| compound | symmetry | theory | result |
|---|---|---|---|
| Ag7SbF12 | R-3, no. 148 | ML-r2SCAN meta-GGA | cohesive energy 3.17 eV/atom |
| ScAgAuZn | F-43m, no. 216 | ML-r2SCAN meta-GGA | colour CIELAB (L*) 77.0 |